ML estimates for materials that may not exist (not first-principles results).

Q: What does ML-r²SCAN give for PdMgF5 (space group C2/c, no. 15)?
A: The electron DOS mass m_de is 5.2 mₑ.

Task: estimate the ML-r2SCAN+rVV10 result for the interface between NiAl(110) and Ta2O5(111) (B-type pentoxide structure) (remark: this method failed a lab check).
Answer: metal–substrate work of adhesion W_a (not exceeding 2σ_metal) 0.91 J/m2